Estimates, from a fitted model

Table. ML-estimated formation enthalpy [eV/atom].
NaNdAs4O12 = -1.96
InAs0.9555N0.0445 = -0.25
osmium nitride Os3N = 0.10
NbTi0.08Mn1.92 = -0.16
EuSO4 = -2.55
K2ReF9 = -2.54
CaNa4Cl2O2 = -2.15
KGeBr3 = -1.21